Estimated by a model fitted to DFT

With ML-HSE06, we obtain for interstitial Cl next to interstitial Li in diamond cubic Si (Fd-3m) a binding energy of the complex for (Cl_i-Li_i)⁺ formed from Cl_i⁰ + Li_i⁺ (isolated defects minus complex) of 0.36 eV.
Calculations on the Se_O–V_Al center in theta-Al2O3 (C2/m, no. 12) with estimated HSE06 yield a binding energy of the complex for neutral pair from neutral constituents (isolated defects minus complex) of 5.21 eV.